According to ML-r2SCAN, K2MgSnTe4 [I-42m] has a static dielectric constant of 10.